About these data: all values are estimated by a machine-learned model of the named method and are neither calculated nor measured. Some random noise has been added.

Our ML-r2SCAN estimate of the segregation energy (negative when the best interface site is more stable than a site inside the semiconductor) for the Bi-on-Si substitution at the boundary between Si(001) and a film of ZrCr2 (relaxed from COD 1524738) (remark: an idealized interface) is -1.7 eV.
In this work, the best-site segregation energy for the Nb interstitial at the Si(001) face beneath a layer of LaCu2 (remark: an idealized interface) at the ML-r2SCAN level is -2.7 eV.
For a system consisting of C on the Si sublattice at the plane of contact between Y5Sn3 (relaxed from COD 1527516) and Si(001) (remark: an idealized interface), the ML-r2SCAN segregation energy (negative when the best interface site is more stable than a site inside the semiconductor) is -1.96 eV.
Question: For a single Pd interstitial at the interface of Er5Si3 on Ge(111) (remark: an idealized interface), what is the segregation energy (minimum dopant energy over interface sites minus its energy within the semiconductor) in ML-r2SCAN? Answer: about -2.3 eV.
In this work, the dopant segregation energy (best interface site relative to the semiconductor interior, negative if the interface is preferred) for a single In atom replacing Ge at the interface that Ge(001) forms with NiGa (remark: an idealized interface) at the ML-r2SCAN level is -0.88 eV.
Turning to an extra Ni atom between lattice sites where La meets Ge(111) (remark: an idealized interface), the ML-r2SCAN energy of segregation (dopant at the optimal interface site minus dopant in the semiconductor) amounts to -2.95 eV.
System: N occupying one Si site placed at the Mo-on-Si(001) interface (remark: an idealized interface); functional: ML-r2SCAN; bulk-to-interface transfer energy (dopant energy at the best interface site minus that in the semiconductor): -2.3 eV.
The bulk-to-interface transfer energy (dopant energy at the best interface site minus that in the semiconductor) that ML-r2SCAN assigns to Al on a host lattice site at the boundary between Si(001) and a film of amorphous Sc0.6La0.4O1.5 (remark: an idealized interface; a learned potential made the glass) is -1.1 eV.
Evaluating the interfacial dopant segregation energy for a single Bi atom replacing Si at the interface that SiGe(110) forms with YGa6 (remark: an idealized interface) with ML-r2SCAN gives about -1.1 eV.
